formula & functional & remark & average coordination number of the cations \\
\hline
amorphous Y60Se27Ta13 oxide & ML-r2SCAN+rVV10 & a learned potential made the glass & 5.88 \\
a-Hf$_{15.7}$Zr$_{9.8}$Al$_{9.4}$O$_{65.1}$ & ML-r2SCAN+rVV10 & a learned potential made the glass & 6.00 \\
a-Hf$_{21.3}$Ge$_9$Sn$_3$O$_{66.7}$ & ML-r2SCAN+rVV10 & a learned potential made the glass & 5.82 \\
amorphous Nb57Cu21In16Y6 oxide & ML-r2SCAN+rVV10 & a learned potential made the glass & 5.54 \\
a-Zr$_{15.4}$Y$_{9.8}$Hf$_{9.8}$O$_{65}$ & ML-r2SCAN+rVV10 & a learned potential made the glass & 6.50 \\
amorphous Ti67Se33 oxide & ML-r2SCAN+rVV10 & a learned potential made the glass & 4.94 \\
a-Na$_{22.8}$Sn$_{20.6}$Zr$_{1.3}$O$_{55.3}$ & ML-r2SCAN+rVV10 & a learned potential made the glass & 5.43 \\
a-Ti$_{27.9}$Al$_{5.2}$B$_{1.4}$O$_{65.6}$ & ML-r2SCAN+rVV10 & a learned potential made the glass & 5.41 \\
a-La$_{28.5}$Y$_{5.9}$Si$_{4.7}$O$_{60.9}$ & ML-r2SCAN+rVV10 & a learned potential made the glass & 6.25 \\
a-Hf$_{18.2}$Ga$_{9.1}$Ta$_{6.4}$O$_{66.2}$ & ML-r2SCAN+rVV10 & a learned potential made the glass & 5.83 \\
a-Pb$_{16.9}$Ta$_{16.5}$Al$_{3.3}$O$_{63.2}$ & ML-r2SCAN+rVV10 & a learned potential made the glass & 5.37 \\
amorphous Al53Mo47 oxide & ML-r2SCAN+rVV10 & a learned potential made the glass & 4.76 \\
amorphous Si47B27Zr26 oxynitride with 43% N & ML-r2SCAN+rVV10 & a learned potential made the glass & 4.19 \\
a-Zr$_{20.2}$Mg$_{14}$Y$_{4.7}$O$_{61.2}$ & ML-r2SCAN+rVV10 & a learned potential made the glass & 5.87 \\
a-Si$_{18.51}$P$_{7.6}$B$_{5.95}$Zr$_{0.99}$O$_{66.94}$ & ML-r2SCAN+rVV10 & a learned potential made the glass & 3.91 \\
amorphous B59Si32Te9 oxide & ML-r2SCAN+rVV10 & a learned potential made the glass & 3.43 \\